Values estimated by a neural network for real and hypothetical materials

compound & symmetry & case & theory & remark & result \\
\hline
HfO$_{2}$-La$_{2}$O$_{3}$-Al$_{2}$O$_{3}$ glass (24.8 mol% La$_{2}$O$_{3}$ and 17 mol% Al$_{2}$O$_{3}$, balance HfO$_{2}$) & - & - & ML-r²SCAN with HSE06's shift & a learned potential made the glass; this method failed a lab check & predicted optical gap E$_{opt}$ from Tauc extrapolation 5.60 eV \\
ZnS0.75Te0.25/InP on InAs(001) & - & - & ML-HSE06+SOC & this method failed a lab check & valence band offset (first layer relative to the second layer) 0.03 eV \\
In0.0625Ga0.9375Sb/Al0.625Ga0.375As0.125Sb0.875 on InP(110) & - & - & ML-HSE06+SOC & this method failed a lab check & valence band offset (first layer relative to the second layer) 0.41 eV \\
BaGe$_{3}$B$_{2}$ & No. 71 & boron vacancy diffusion, path: the easiest & ML-r²SCAN on a learned potential's paths & - & barrier height for migration 2.07 eV \\
monoclinic LaNbO$_{4}$(22$\bar{1}$)/cubic Si(100), lattice match 4 & - & - & ML-r²SCAN+rVV10 with HSE06 band edges & - & valence band offset (film relative to the substrate) -3.93 eV \\
R-3m GeSb2Te4(0001) on R-3m RbPrSe2(0001), fit 2 & - & - & ML-r²SCAN+rVV10 with HSE06 band edges & 4f levels left out & valence band offset (film relative to the substrate) -0.29 eV \\
cubic Cs$_{2}$TeCl$_{6}$(110)/tetragonal BaTe$_{2}$(101) stack & - & - & ML-r²SCAN+rVV10 & this method failed a lab check & interface separation energy 0.38 J/m2 \\
Si$_{0.55}$Hf$_{0.45}$O$_{1.77}$N$_{0.15}$ glass & - & - & ML-r²SCAN+rVV10 & a learned potential made the glass & ΔE$_{form}$ -3.09 eV/atom \\
junction between β-In$_{0.25}$Al$_{0.75}$GaO$_{3}$ and β-Al$_{1.25}$In$_{0.5}$Ga$_{0.25}$O$_{3}$, pseudomorphic on β-Al$_{0.5}$In$_{0.5}$GaO$_{3}$(010) & - & - & an ML model of a dielectric-dependent hybrid+SOC & this method failed a lab check & valence band offset (first layer relative to the second layer) 0.19 eV \\
TiN(110)–single-layer PdS$_{2}$ interface & - & - & ML-r²SCAN+rVV10 & - & ideal work of separation (unrelaxed) 2.48 J/m2 \\
MnRhPdZn & I-4m2 & - & ML-r2SCAN & - & modulus of rigidity (G) 66 GPa \\
Cs$_{2}$Hg$_{2}$Te$_{2}$S & No. 12 & - & ML-r²SCAN+rVV10 & - & predicted E$_{gap}$ 1.00 eV \\